Estimates from a network trained on simulations for real and hypothetical materials (not simulated directly).

When NiSi (space group P6/mmm) is calculated with ML-DFT (r2SCAN), the ħω_p (max) is 7.18 eV.

We ran ML-DFT (r2SCAN) on AgCo14Al (space group Amm2) and found that its ħω_p (max) is 5.46 eV.

We ran ML-DFT (r2SCAN) on La3Rh4Cu2 (space group C2/m) and found that its ħω_p (max) is 3.01 eV.

We ran ML-DFT (r2SCAN) on La2NiGa8 (space group P4/mmm) and found that its ħω_p (max) is 5.37 eV.

When Be3MgSc3Se8 (space group R-3m) is calculated with ML-DFT (r2SCAN), the ħω_p (max) is 2.35 eV.

When LaAgGa2Mg4 (space group P4/mmm) is calculated with ML-DFT (r2SCAN), the ħω_p (max) is 4.39 eV.

When ScTi3Nb (space group P-1) is calculated with ML-DFT (r2SCAN), the ħω_p (max) is 2.32 eV.

When Nb5Mo4Pd (space group P-4m2) is calculated with ML-DFT (r2SCAN), the ħω_p (max) is 4.73 eV.

We ran ML-DFT (r2SCAN) on Y2Sc2Ta6MnGe (space group I4/mmm) and found that its ħω_p (max) is 3.04 eV.

When Zr5FeSb2 (space group I4/mcm) is calculated with ML-DFT (r2SCAN), the ħω_p (max) is 3.28 eV.

When ScCr4Ni5Sb3P3 (space group Pmmm) is calculated with ML-DFT (r2SCAN), the ħω_p (max) is 2.35 eV.

We ran ML-DFT (r2SCAN) on Sc5Ag2Sb (space group I4/mcm) and found that its ħω_p (max) is 2.26 eV.

We ran ML-DFT (r2SCAN) on W3PdP3 (space group Cmcm) and found that its ħω_p (max) is 3.36 eV.

When Tb10B2Br15 (space group P-1) is calculated with ML-r2SCAN+rVV10, the ħω_p (max) is 1.62 eV.

When SrAu2GaSi (space group P4/nmm) is calculated with ML-DFT (r2SCAN), the ħω_p (max) is 5.84 eV.

When Co8Ni23Cu (space group P4bm) is calculated with ML-DFT (r2SCAN), the ħω_p (max) is 6.14 eV.

When AuZr3VS8 (space group R3m) is calculated with ML-r2SCAN+rVV10, the ħω_p (max) is 1.00 eV.

We ran ML-DFT (r2SCAN) on TaS2Mo5 (space group I4/mmm) and found that its ħω_p (max) is 5.52 eV.

We ran ML-DFT (r2SCAN) on MgAuSb (space group P63/mmc) and found that its ħω_p (max) is 3.88 eV.

We ran ML-DFT (r2SCAN) on Y5Rh2Ir (space group Pbam) and found that its ħω_p (max) is 2.61 eV.

We ran ML-r2SCAN+rVV10 on Ti2Mn7Sn7Se33 (space group P2221) and found that its ħω_p (max) is 1.40 eV.

We ran ML-DFT (r2SCAN) on Zr3TiZn3CdP8 (space group R-3m) and found that its ħω_p (max) is 2.94 eV.

When CaMgSc6Ge3As (space group Cm) is calculated with ML-DFT (r2SCAN), the ħω_p (max) is 2.01 eV.

We ran ML-DFT (r2SCAN) on HoBeSi (space group P4/nmm) and found that its ħω_p (max) is 4.37 eV.

We ran ML-DFT (r2SCAN) on Bi4Cu2AuAs (space group P2/m) and found that its ħω_p (max) is 7.06 eV.

When VPdNi2 (space group Cmmm) is calculated with ML-DFT (r2SCAN), the ħω_p (max) is 4.26 eV.

When Ir3In5 (space group Cmmm) is calculated with ML-DFT (r2SCAN), the ħω_p (max) is 5.02 eV.

We ran ML-DFT (r2SCAN) on VAu4Ga3 (space group P4/mmm) and found that its ħω_p (max) is 5.21 eV.

When La2Al3Si (space group R-3) is calculated with ML-DFT (r2SCAN), the ħω_p (max) is 3.26 eV.

When Hf3NiN2ZnAl2 (space group Amm2) is calculated with ML-DFT (r2SCAN), the ħω_p (max) is 4.09 eV.

When Ba2MnCrO6 (space group P4/mmm) is calculated with ML-r2SCAN+U, the ħω_p (max) is 1.96 eV.

When La6In5Mg (space group Cmmm) is calculated with ML-DFT (r2SCAN), the ħω_p (max) is 2.56 eV.